Estimates, from a fitted model

For each compound: ML-estimated formation energy [eV/atom]; ML-estimated Young's modulus [gigapascals]; ML-estimated total thermal conductivity [W/(m K)]; ML-estimated bulk modulus [GPa]; ML-estimated shear modulus G [GPa]
Ga2CuO4 | -1.9 194 6.2 181 70
I6PtTl2 | -0.42 19.5 0.54 18.1 7.4
Ni(AlH4)2 (space group P-3m1) | -0.02 57 8 28.5 23
MoY | 0.04 88 25 92 33
CsH2 | -0.27 15.7 2.0 8.6 6.4
Cu0.66Zn0.34Ga2S4 | -0.9 79 3.3 64 31
Te0.71S0.29 | 0.00 36.5 1.4 18.3 14
Au2S3 (space group Fdd2) | 0.03 33.2 2.8 28.9 13
Br3Cl12Pb3Y | -1.2 15.0 0.52 14.9 5.7
Cs2ZnO2 | -1.6 35.5 1.1 35.8 13
Li6O5Pb | -1.9 133 3.7 80 54
Ga4LaPd2Tb2 | -0.8 98 11 87 36
Si19Zn14 | 0.00 111 7.3 80 43
AlGa3H21Rb9 | -0.28 22.7 1.1 14.8 9
Zr2Pd7 (space group C2/m) | -0.79 218 45 181 80
O9Rb2Si4 | -3.0 135 2.7 85 54